ML-DFT-HSE06 predicts that Na<sub>3</sub>O<sub>4</sub>P (No. 161) has a high-frequency dielectric constant of 2.20.
ML-DFT-r2SCAN gives AsCdTeY (No. 29) a high-frequency dielectric constant ε<sub>∞</sub> (r2SCAN) of 9.6.
ML-DFT-HSE06 gives Al<sub>2</sub>Na<sub>2</sub>Sb<sub>2</sub>Se<sub>7</sub> (No. 146) a high-frequency dielectric constant of 6.00.
ML-DFT-r2SCAN gives Ge<sub>5</sub>O<sub>20</sub>Si<sub>2</sub>Sn<sub>3</sub> (No. 35) a high-frequency dielectric constant of 3.88.
ML-DFT-HSE06 gives RaHfN2 (Cmce) a high-frequency dielectric constant of 5.77.
ML-DFT-r2SCAN predicts that Mg2SnSiN4 (I-42m) has a high-frequency dielectric constant of 4.97.
ML-DFT-HSE06 predicts that Ba<sub>4</sub>O<sub>6</sub>Ru (No. 167) has a high-frequency dielectric constant of 4.36.
ML-DFT-HSE06 predicts that CaO<sub>4</sub>Te (No. 181) has a high-frequency dielectric constant of 3.01.
ML-r2SCAN and r2SCAN+rVV10 gives As<sub>4</sub>GeLiSi<sub>3</sub> (No. 55) a high-frequency dielectric constant of 9.6.
ML-DFT-HSE06 predicts that Ca<sub>2</sub>Nb<sub>2</sub>O<sub>7</sub> (No. 227) has a high-frequency dielectric constant of 4.70.
ML-DFT-r2SCAN gives CrS<sub>6</sub>Y<sub>3</sub> (No. 58) a high-frequency dielectric constant ε<sub>∞</sub> (r2SCAN) of 8.2.
ML-DFT-HSE06 predicts that Ag<sub>3</sub>Te<sub>3</sub>Y (No. 161) has a high-frequency dielectric constant of 9.2.
ML-DFT-r2SCAN predicts that Ba<sub>5</sub>Ga<sub>6</sub>O<sub>14</sub> (No. 14) has a high-frequency dielectric constant ε<sub>∞</sub> (r2SCAN) of 3.38.
ML-HSE06, on the structure from r2SCAN+rVV10 gives GeSSe (No. 2) a HSE06 electronic dielectric constant of 5.32.
ML-HSE06, on the structure from r2SCAN gives Cl<sub>2</sub>F<sub>2</sub>MnRa (No. 36) a HSE06 electronic dielectric constant of 2.82.
ML-DFT-HSE06 gives PdN2Cl4 (C2/m) a high-frequency dielectric constant of 3.43.
ML-DFT-r2SCAN predicts that Be<sub>2</sub>La<sub>2</sub>MgO<sub>6</sub> (No. 15) has a high-frequency dielectric constant of 4.06.
ML-HSE06, on the structure from r2SCAN+rVV10 gives AsCu<sub>2</sub>KS<sub>3</sub> (No. 2) a HSE06 electronic dielectric constant of 6.05.
ML-DFT-HSE06 predicts that SrAgIrF6 (P-31c) has a high-frequency dielectric constant of 2.42.
ML-DFT-HSE06 predicts that CuLi<sub>2</sub>NbSe<sub>4</sub> (No. 111) has a high-frequency dielectric constant of 4.14.
ML-DFT-HSE06 gives CuO<sub>8</sub>Ti<sub>2</sub>Zn<sub>3</sub> (No. 227) a high-frequency dielectric constant of 4.68.
ML-DFT-r2SCAN predicts that K4ZnHgBr8 (Cmmm) has a high-frequency dielectric constant ε<sub>∞</sub> (r2SCAN) of 3.19.
ML-r2SCAN+rVV10 and PBEsol predicts that Cs<sub>2</sub>La<sub>6</sub>N<sub>2</sub>Te<sub>7</sub> (No. 12) has a high-frequency dielectric constant of 7.25.
ML-r2SCAN+U and HSE06 predicts that BaCr<sub>2</sub>Ni<sub>3</sub>O<sub>14</sub>Sn<sub>2</sub> (No. 1) has a high-frequency dielectric constant of 4.79.